Surrogate-model predictions

Compound & Symmetry & Case & Method & Result \\
\hline
BN & F-43m & 1NN complex of a single C interstitial with Hf at a site normally held by B & surrogate HSE06 & complex binding energy for total charge 0 2.52 eV \\
C & Fd-3m & N replacing a C atom paired with Te at a C site & ML-HSE06 & binding energy with pair and constituents neutral 2.58 eV \\
polar orthorhombic HfO2 & - & nearest-neighbour pair of an extra Ni atom between lattice sites and the Re_Hf substitutional defect & surrogate HSE06 & fixed-charge binding energy (q = -1) 0.91 eV \\
In0.5Ga0.5As, with In and Ga in alternate (001) planes (the real alloy is mostly random) & - & substitutional Hf on the In sublattice paired with Mn on the In site & estimated HSE06 & binding energy associated with Hf_In(+1) + Mn_In(-1) → Hf_In–Mn_In(0) 0.32 eV \\
Si2N2O & Cmc21 & substitutional Ta on the Si site and a single La atom replacing Si side by side & estimated HSE06 & binding energy (positive if they attract) (Fermi level at the conduction band's bottom) -0.1 eV \\
germanium & - & interstitial Cl atom and a vacancy on the Ge sublattice side by side & ML-predicted HSE06 & binding energy (positive if they attract) (v_Ge(-3) + Cl_i(+1) → v_Ge–Cl_i(-2)) 2.23 eV \\
rutile TiO2 & - & Ga on Ti's site next to interstitial Cl & ML-estimated HSE06 & binding energy associated with Ga_Ti(0) + Cl_i(+1) → Ga_Ti–Cl_i(+1) 0.46 eV \\
alpha-Al2O3 & R-3c & Sc occupying one Al site immediately neighbouring one Fe atom in place of a host Al atom & ML-predicted HSE06 & binding energy associated with Fe_Al(-1) + Sc_Al(0) → Fe_Al–Sc_Al(-1) 0.24 eV \\